Machine-learning estimates (not calculations).

Q: What does ML-r²SCAN+rVV10 give for cubic intermetallic Y4Bi3 (space group I-43d)?
A: The bulk modulus is 64 GPa.

Q: What does ML-r²SCAN+rVV10 give for a (331)-oriented surface of cubic Li2Zr2S2O3 (space group Fm-3m)?
A: The ionization energy is 5.57 eV.

Q: What does ML-r²SCAN+rVV10 give for orthorhombic GaAlAs2S8 (space group P222)?
A: The hole mass is 2.40 m_e.

Task: estimate the ML-DFT-r2SCAN result for the amorphous HfO2–largely disordered Zr3Zn interface, with 4.5 O/nm² at the interface (remark: a learned potential made the glass; this method failed a lab check).
Answer: effective work function 3.62 eV

Task: estimate the ML-r²SCAN+rVV10 result for non-crystalline zirconium yttrium indium oxide (Zr0.57Y0.37In0.06O1.785) (remark: a learned potential made the glass).
Answer: Young's modulus 129 GPa

Q: What does ML-r²SCAN+rVV10 with HSE06 band edges give for a film of orthorhombic MgB4(001) on monoclinic MnPS3(001)?
A: The valence offset (film less substrate) is 2.25 eV.

Q: What does ML-DFT-r2SCAN give for the amorphous ZrO2–Ag3Mo interface (remark: a learned potential made the glass)?
A: The unrelaxed work of separation is 0.71 J/m².

Q: What does ML-DFT-r2SCAN give for the Nb3In/Ga2AsSb(001) interface?
A: The interface energy is 0.41 J/m².

Task: estimate the ML-DFT-r2SCAN result for VFe2Cu8S13 (space group P2221).
Answer: shear modulus 20.8 GPa

Task: estimate the ML-r²SCAN+rVV10 result for non-crystalline lanthanum zirconium strontium titanium oxide (La0.6Zr0.19Sr0.14Ti0.07O1.56) (remark: a learned potential made the glass).
Answer: Young's modulus 83 GPa

Task: estimate the ML-r²SCAN+rVV10 result for orthorhombic SrSn(001)/cubic Rb2S(111) (remark: this method failed a lab check).
Answer: work of separation 0.38 J/m²

Task: estimate the ML-DFT-r2SCAN result for SrYIn4 (space group F-43m).
Answer: formation energy -0.49 eV per atom

Task: estimate the ML-DFT-r2SCAN result for Ga2ZrO5 (space group P2/c).
Answer: electronic permittivity 4.09

Q: What does ML-r²SCAN+rVV10 give for Co7As (space group P-6m2)?
A: The predicted band gap is 0.00 eV.

Task: estimate the ML-DFT-PBEsol result for cubic intermetallic Ag2PdAl (space group Fm-3m).
Answer: bulk modulus 139 GPa

Task: estimate the ML model of an optimally tuned hybrid with spin-orbit coupling result for hexagonal sodium bromide (space group P6_3mc).
Answer: predicted band gap 7.34 eV